Learned estimates of DFT results for materials that may not exist

ML-RPBE gives the (101) surface of orthorhombic Ba₂Sr₅MgZr₃ (space group Pnma, orthorhombic) an adsorption energy of H by RPBE of -0.71 eV.
ML-r2SCAN on a learned potential's paths predicts that nitrogen vacancy hopping in tetragonal Al₂CoN (space group P4/mmm, tetragonal) (path: the easiest) has a migration barrier of 2.95 eV.
ML-r2SCAN meta-GGA predicts that rhombohedral SmAg₃Se₃ (space group R-3, rhombohedral) (remark: without LO-TO splitting) has a highest zone-center phonon frequency of 176 cm-1.
ML-r2SCAN+rVV10 predicts that amorphous Sn76In12Hf9Ga3 oxide (remark: a learned potential made the glass) has a formation energy of -1.93 eV/atom.